# Output of a DFT surrogate for known or invented materials (not calculations)

Crystal	Symmetry	System	Theory	Remark	Result
C$_{24}$H$_{32}$NiV$_{4}$O$_{6}$	P$\bar{1}$, #2	(01$\bar{1}$) surface plane, from the bulk band edges	ML-HSE06	-	ionisation energy 5.13 eV
SrNd$_{2}$Os$_{3}$Al$_{9}$	Fmm2, #42	-	ML-r²SCAN	-	modulus of rigidity 57 GPa
junction between In$_{0.25}$Al$_{0.0625}$Ga$_{0.6875}$As and Cd$_{0.0625}$Mg$_{0.9375}$Se, strained to InP (001)	-	-	ML-HSE06 + SOC	this method failed a lab check	valence-band offset (In$_{0.25}$Al$_{0.0625}$Ga$_{0.6875}$As minus Cd$_{0.0625}$Mg$_{0.9375}$Se) 1.78 eV
MoS$_{3}$	P$\bar{3}$m1, #164	(10$\bar{1}$2) surface plane	ML-r²SCAN+rVV10	-	work function 5.05 eV
CoNiPd$_{2}$	P4/mmm, #123	(101) surface plane	ML-r²SCAN	-	surface energy per unit area 1.86 J m-2
LaCuOSe(102)/Mg$_{3}$P$_{2}$(100) heterojunction	-	-	ML-r²SCAN+rVV10 with HSE06 band edges	-	valence-band offset (LaCuOSe minus Mg$_{3}$P$_{2}$) 0.32 eV
CoAs$_{3}$	Im$\bar{3}$, #204	H at an interstitial site (H$_{i}$)	ML-HSE06	further charges may be stable	E(+/0) - E$_{VBM}$ 0.13 eV
Ru$_{2}$Si on GaN(10$\bar{1}$0)	-	-	ML-r²SCAN	-	interface energy E$_{int}$ 1.88 J m-2
Sr$_{8}$CoW$_{3}$O$_{16}$	C2/m, #12	-	ML-r²SCAN+U	-	ΔH$_{f}$ -2.78 eV atom⁻¹
Ta$_{4}$BSe$_{5}$	C2/m, #12	neutral vacant Se site (VSe), at the Se-rich extreme	ML-r²SCAN	-	E$_{form}$ 3.09 eV
TiSe$_{2}$–ML InSe interface	-	-	ML-r²SCAN+rVV10	-	unrelaxed W$_{sep}$ 0.24 J m-2
YPd$_{3}$	P6$_{3}$/mmc, #194	-	ML-r²SCAN+rVV10	-	modulus of rigidity 54 GPa
GaSb/AlAs0.6875Sb0.3125 on InP(001)	-	-	ML-HSE06 + SOC	this method failed a lab check	conduction-band offset (AlAs$_{0.6875}$Sb$_{0.3125}$ minus GaSb) -0.17 eV
Cu$_{2}$HgSnS$_{4}$	I$\bar{4}$2m, #121	Cu-on-Hg antisite (CuHg)	ML-DD-RSH-CAM	further charges may be stable	E(0/−) - E$_{VBM}$ 0.58 eV
AlNiAuAs2	P4/nmm	-	ML-r²SCAN	-	modulus of rigidity 24.8 GPa
amorphous Si82Ca7Y6Al5 oxide	-	-	ML-r²SCAN	a learned potential made the glass	formation energy E$_{f}$ -3.01 eV atom⁻¹